Estimates, from a fitted model

# ML-estimated highest optical phonon frequency [cm^-1]; ML-estimated enthalpy of formation [eV/atom]
NaCdP (sodium cadmium phosphide): 247, -0.45
K5GeP3: 368, -0.53
CaScV2S2Cl11: 486, -1.7
Ba2CuCrS6 (barium copper chromium sulfide): 440, -1.3
BaNi2As1.96Sb0.04: 236, -0.72
GaBiF6 (gallium bismuth fluoride): 594, -2.6
F4RbTm: 453, -4.0
Sr3Zn3Mo2Ir3O18: 840, -1.9